6H SiC(0001)B with a hexagonal WS₂(0001) overlayer by ML-r2SCAN+rVV10 with HSE06 band edges => valence offset (film less substrate) 0.14 eV
Sn₂CrGeSe₆ [#146] by ML-r2SCAN meta-GGA => plasma frequency 1.57 eV